Surrogate-model predictions

Task: estimate the ML-predicted r2SCAN+rVV10 result for trigonal zirconium ditelluride (0001) on a cubic MgAu(111) substrate.
Answer: work of separation per unit area 0.9 J m-2